Estimated by a model fitted to DFT

bixbyite indium oxide, Co–Cl complex (Co_{i}–Cl_{O}) | ML-predicted hybrid DFT (HSE06) | complex binding energy (Cl_{O}• + Co_{i}••• ⇌ (Cl_{O}-Co_{i})••••, energy cost of separating the pair) -1.21 eV
BN in F-43m, Cr migration by the interstitial mechanism, zinc-blende, charge +1 | ML-DFT (r2SCAN) | migration barrier 2 eV
B4 zinc oxide, N–F complex (N_{i}–F_{O}) | ML-hybrid DFT (HSE06) | complex binding energy (F_{O}• + N_{i}• ⇌ (F_{O}-N_{i})••, energy cost of separating the pair) -0.52 eV
sinoite (disilicon dinitride oxide), Na–Ge complex (Na_{Si}–Ge_{Si}) | ML-estimated hybrid DFT (HSE06) | complex binding energy (Ge_{Si}× + Na_{Si}′′′ ⇌ (Ge_{Si}-Na_{Si})′′′, energy cost of separating the pair) 0.11 eV
wurtzite aluminum nitride in P63mc, O–Mo complex (O_{i}–Mo_{Al}) | ML-estimated hybrid DFT (HSE06) | complex binding energy (Mo_{Al}× + O_{i}′′ ⇌ (Mo_{Al}-O_{i})′′, energy cost of separating the pair) 0.9 eV
4H-silicon carbide in P63mc, vacancy-assisted diffusion of substitutional As on Si sites, q=0 | estimated hybrid DFT (HSE06) | migration barrier 5.17 eV
cubic scandium oxide, vanadium at an interstitial site next to a C dopant on a Sc site | ML-estimated hybrid DFT (HSE06) | complex binding energy (neutral pair from neutral constituents, energy cost of separating the pair) 3.93 eV
cubic C (carbon) in Fd-3m, O–Sb complex (O_{i}–Sb_{C}) | estimated hybrid DFT (HSE06) | complex binding energy (neutral pair from neutral constituents, energy cost of separating the pair) 0.95 eV
cubic boron arsenide in F-43m, vacancy–F complex (V_{B}–F_{As}) | ML-hybrid DFT (HSE06) | complex binding energy (F_{As}• + V_{B}′ ⇌ (F_{As}-V_{B})×, energy cost of separating the pair) 3.2 eV
alpha-quartz silica, P–Be complex (P_{Si}–Be_{Si}) | ML-estimated hybrid DFT (HSE06) | complex binding energy (Be_{Si}′ + P_{Si}• ⇌ (Be_{Si}-P_{Si})×, energy cost of separating the pair) 1.54 eV
β-silicon nitride, Te–Mn complex (Te_{N}–Mn_{Si}) | ML-estimated hybrid DFT (HSE06) | complex binding energy (Mn_{Si}• + Te_{N}•• ⇌ (Mn_{Si}-Te_{N})•••, energy cost of separating the pair) 0.49 eV
cubic gallium arsenide, vacancy–Se complex (V_{Ga}–Se_{As}) | ML-hybrid DFT (HSE06) (remark: shallow levels aren't counted) | (0/-1) acceptor level above the valence band 0.23 eV
tetragonal zirconia in P42/nmc, Cr interstitial migration, q=+2 | estimated DFT (r2SCAN) | migration barrier 2.25 eV
m-hafnium oxide, O–La complex (O_{i}–La_{Hf}) | estimated hybrid DFT (HSE06) (remark: shallow levels aren't counted) | (-1/-3) transition level above the valence band 2.69 eV
YOF in R-3m, Ta migration by the interstitial mechanism, rhombohedral, charge +5 | surrogate DFT (r2SCAN) | migration barrier 2.49 eV
quartz-type germanium dioxide, N–Mg complex (N_{i}–Mg_{Ge}) | ML-predicted hybrid DFT (HSE06) | complex binding energy (Mg_{Ge}× + N_{i}• ⇌ (Mg_{Ge}-N_{i})•, energy cost of separating the pair) 2.54 eV